According to ML-r2SCAN+rVV10, monoclinic Tl2LaYSe4 in P2/m has an estimated electronic band gap of 1.50 eV.

At the ML-r²SCAN level, LiMgCuMo4N6 in P-6m2 shows an αV/3 at 300 K of 7.5 ppm/K.

According to ML-r2SCAN+rVV10 with HSE06 band edges, the TiSe2/HfSe2 monolayer contact (remark: this method failed a lab check) has a Schottky barrier height for electrons of 0.66 eV.

According to ML-r2SCAN+rVV10 with HSE06 band edges, Co(0001) on HfO2(111) (baddeleyite structure) has a Schottky barrier height for electrons of 1.90 eV.

According to ML-r2SCAN+rVV10 with HSE06 band edges, MgBe2N2 (0001) on SnSe (100) [Pnma] has a ΔEv (film relative to the substrate) of -0.74 eV.

According to ML-r2SCAN+rVV10, amorphous Ga2O3–Al2O3–MgO (50.4 mol% Ga2O3, 26.5 mol% Al2O3, 23 mol% MgO) (remark: a learned potential made the glass) has a Young's modulus of elasticity of 124 GPa.

According to ML-r²SCAN, ONi3 in Pmma has a shear modulus G of 59 GPa.

According to ML-r2SCAN+rVV10, monoclinic BaAg2Se2 in C2/c (temperature: 300) has a direction-averaged phonon thermal conductivity of the isotopically pure crystal at 300 K from the Boltzmann transport equation with r2SCAN of 0.54 W/m·K.

At the ML-r2SCAN+rVV10 level, Mo2N (001) (anti-anatase structure) with a Pt3Sn (111) overlayer (remark: this method failed a lab check) shows a W_sep of 3.29 J m⁻².

At the ML-r²SCAN level, monoclinic Y6SiGe in P2/c shows an E_form of -0.48 eV atom⁻¹.

At the ML-r2SCAN with hybrid band edges level, the 4H-SiC–amorphous Ho0.8Zr0.2O1.6 interface (remark: a learned potential made the glass; this method failed a lab check; 4f levels left out) shows an electron barrier height of 0.06 eV.

According to ML-r²SCAN, amorphous W37Al31Hf27P5 (at.%) (remark: a learned potential made the glass) has a formation energy E_f of -0.05 eV atom⁻¹.

According to ML-r2SCAN with HSE06 band edges, the interface between NbRh3 and AlGaSb2 (110) (remark: this method failed a lab check) has a Schottky barrier height for electrons of 0.53 eV.

At the ML-r²SCAN level, orthorhombic ThFe2Al in Pmma shows an E_form of -0.17 eV atom⁻¹.

At the ML-r2SCAN+rVV10 level, a film of Y2O3 (110) on ScF3 (110) (remark: this method failed a lab check) shows a W_sep of 1.81 J m⁻².

According to ML-r²SCAN, a dilute Bi solute in hexagonal lutetium in P63/mmc has an E_sol relative to the pure solute element of -1.53 eV.

According to ML-r2SCAN+rVV10, monoclinic Ca3LaV2 in C2/m has an ωp of 1.66 eV.

According to ML-r2SCAN with HSE06 band edges, nitrogen on the oxygen site (N_O) in orthorhombic La2Ta3O8S2 in Pnnm (remark: further charges may be stable) has an E(1+/0) - E_VBM of 0.13 eV.

According to ML-r2SCAN+rVV10, amorphous Al2O3–La2O3–ZrO2–SiO2 (35.8 mol% Al2O3, 26.8 mol% La2O3, 21.1 mol% ZrO2, 16.3 mol% SiO2) (remark: a learned potential made the glass) has a density (d) of 4.63 g cm⁻³.

At the ML-r²SCAN level, orthorhombic ZrTi2Ge (100) in Cmcm shows a surface formation energy of 2.13 J m⁻².

According to ML-r2SCAN+rVV10, Co-terminated CoSi (111) (FeSi structure) with a Pb (111) overlayer (remark: this method failed a lab check) has a W_sep of 1.66 J m⁻².

At the ML-r²SCAN level, amorphous Fe72Al7Si5B16 (at.%) (remark: a learned potential made the glass) shows a density (d) of 6.86 g cm⁻³.

According to ML-r2SCAN with hybrid band edges, after melting in r2SCAN, amorphous Pr2O3 on SiGe (remark: this method failed a lab check; 4f levels left out) has an electron barrier height of 1.94 eV.

At the ML-HSE06 + SOC level, a SiGe (93.75% Ge)/SiGe (25% Ge) heterostructure, pseudomorphic on GaP(001) (remark: this method failed a lab check) shows a ΔEc (second layer relative to the first layer) of -0.28 eV.